Formula, Symmetry, Method, Surface energy [J/m²]
tetragonal Ag1 Nb2 O3(111) surface, "P4/mmm, No. 123", ML-PBEsol, 1.39
tetragonal Hf4 Ni1 Si1(001) surface, "P4/mcc, No. 124", ML-r²SCAN, 2.12